Rough figures, taken from calculations and perturbed at random

crystal  symmetry  system  method  remark  result
beta-gallium oxide  -  (Li(Ga)–Si(Ga)) defect complex  approximate HSE06  -  E_bind for (Li(Ga)-Si(Ga))′ from Li(Ga)′′ + Si(Ga)^• (> 0 is attractive) 1.05 eV
corundum alumina  -  Cr diffusing interstitially, charge state +3, unpaired electrons: 3  approximate r²SCAN  1 of the search's elastic bands or relaxations gave no result, which could hide a lower path  migration barrier along [0 0 1] 3.57 eV
gallium arsenide  -  (As(Ga)–As(Ga)) defect complex  approximate HSE06  the host may rearrange around As_Ga–As_Ga(0)  E_bind for n-type limit, EF = Ec (> 0 is attractive) 0.42 eV
α-quartz silica  P3_221, No. 154  (Mg(Si)–H(i)) defect complex  approximate HSE06  -  (0/-) thermodynamic transition level above the valence band edge 2.05 eV